a-Se67Si30S3 | ML-r²SCAN with HSE06's shift (remark: a learned potential made the glass; this method failed a lab check) | estimated Tauc-plot optical bandgap: 2.51 eV